Predictions of a model fitted to DFT for possibly hypothetical materials.

When the Ba$_2$ScBr$_7$ (102) surface (space group P2$_1$/c) is calculated with ML-r²SCAN+rVV10, the energy of occupied surface states above the valence band maximum is 0.231 eV.
We ran ML-r²SCAN+U and HSE06 on NaCaNi$_2$(HPO$_4$)$_2$(PO$_4$) (space group C2/c) and found that its normal-incidence reflectivity from ε$_∞$ is 0.0630.
We ran ML-r²SCAN on AgCrP$_2$S$_6$ (space group Fdd2) and found that its E$_g$ (r2SCAN, no SOC) is 1.59 eV.
When Y$_3$Se$_2$Te (space group Immm) is calculated with ML-r²SCAN, the stiffness matrix element C$_{44}$ is 28.2 GPa.
We ran ML-r²SCAN on CaTb$_2$Au$_2$ (space group P4/mbm) and found that its product of electrical resistivity ρ and carrier mean free path λ is 18.6 ×10⁻¹⁶ Ω m².
When Ra2LaNbO6 (space group P21/c) is calculated with ML-DD-r²SCANH with spin-orbit coupling, the energy by which the lowest direct gap exceeds the band gap with the DD-r2SCANH functional is 0.024 eV.
When La$_2$InZrGe$_4$ (space group P2/m) is calculated with ML-r²SCAN, the ρλ product along the best axis is 22.8 ×10⁻¹⁶ Ω m².
When the junction between GaSb and HgMgSe (31.25% Hg), (001) orientation, at the in-plane lattice constant of InP is calculated with ML-HSE06 + spin-orbit coupling, the estimated band gap of GaSb is 0.67 eV.
We ran ML-r²SCAN shifted to the HSE06 gap on HgCrIrS$_6$ (space group P2$_1$/c) and found that its absorption coefficient at 589 nm from direct transitions is 15.1 per μm.
We ran ML-r²SCAN on ordered ThMg$_{0.5}$Cd$_{0.5}$As$_2$O$_8$ (space group P1) and found that its ρ is 5.84 g/cm3.
We ran ML-r²SCAN on HfPd$_6$In (space group P4/mmm) and found that its imaginary dielectric function ε$_2$ (interband only) at 3 eV is 16.1.
When Li$_\text{i}$ in SrMgBe$_4$As$_4$ (space group P$\bar{3}$m1) is calculated with ML-DD-RSH-CAM (remark: further charges may be stable), the (0/+) thermodynamic transition level below the conduction band edge is 0.00 eV.
When C18H18N2O6 (space group P-1) is calculated with ML-r²SCAN+rVV10, the ρ is 1.50 g/cm3.
We ran ML-r²SCAN+rVV10 on NbV$_2$SnBr$_{10}$ (space group R$\bar{3}$) and found that its atomisation energy per atom is 3.56 eV/atom.
When Ca$_2$Bi$_2$I$_7$ (space group Cc) (temperature: 300 K) is calculated with ML-r²SCAN, the isochoric heat capacity Cv is 0.96 MJ/(m³ K).
We ran ML-r²SCAN shifted to the HSE06 gap on Sr$_2$YNbN$_4$ (space group Pmn2$_1$) and found that its optical anisotropy Δn in the long-wavelength limit is 0.068.
When BeS (space group Pmmn) is calculated with ML-r²SCAN+rVV10 shifted to the HSE06 gap, the optical birefringence at 589 nm is 0.050.
We ran ML-HSE06 on AgNbO$_3$ (space group C2/c) and found that its estimated lowest direct bandgap is 3.57 eV.
When ZrZn16FeAgPd (space group P3) is calculated with ML-r²SCAN, the Fermi-level density of states is 0.336 per eV per atom.
We ran ML-r²SCAN on Fe$_{10}$CN$_3$ (space group P4$_2$/mnm) and found that its stiffness matrix element C$_{66}$ is 90.2 GPa.
When GeNb(VO$_4$)$_3$ (space group R3c) is calculated with ML-r²SCAN shifted to the HSE06 gap, the refractive index at 589 nm for light polarized along c is 2.14.
We ran ML-r²SCAN on ordered Hf$_{1.5}$Zr$_{1.5}$InPt$_4$ (space group P3) and found that its unscreened Drude plasma frequency ħω_p is 2.28 eV.
We ran ML-r²SCAN+rVV10 on Pmmn TaNi$_3$(010) on a P$\bar{4}$m2 InGaSb$_2$(001) [zincblende (100)] substrate and found that its closest atomic contact across the interface is 2.40 angstrom.
We ran ML-r²SCAN on V$_\text{O}$[0] in RaThZn$_7$SiO$_{12}$ (space group P2$_1$) (O-rich) and found that its change in total magnetic moment is 0.00 μB.